Estimates, from a fitted model

For each compound: ML-estimated E_g [eV]; ML-estimated formation enthalpy [eV/atom]; ML-estimated rigidity modulus [GPa]
CdCeCuS3 = 1.88 -1.4 26.3
Rb₂Ta₀.₇Nb₀.₃Cl₆ = 1.41 -1.9 6.4
B0.0338Al0.1013Ga0.365In0.5P = 1.95 -0.41 41.5
BaCe₂Se₅Zn = 2.06 -2.0 27.3
Ga2GeSnSe6 = 1.74 -0.53 16.6
Ga₁.₉Ag₀.₁Se₂.₉₅ = 2.08 -0.77 21.7
Ge₀.₁Sn₀.₉Sb₂Te₄ = 0.35 -0.21 18.3
Mo₀.₆W₀.₄S₂ = 2.00 -1.0 40.6
Ga0.4Al0.6ICl6 = 2.72 -1.0 5.1
B₃GeNaO₇ = 5.49 -2.5 37.9
Ge0.47Sn0.53O2 = 3.96 -2.0 113
CrCsS₂ = 1.65 -1.2 26.4
CeKSe₃.₉₂S₀.₀₈ [P4/nbm] = 1.56 -1.4 16.4
K₂.₅₅Tl₀.₄₅B₆ClO₁₀ = 5.71 -2.5 28.8
RbH2(BrO3)3 = 5.15 -0.45 11.1
Lu₀.₆Pr₀.₄VO₄ = 3.45 -3.1 48.4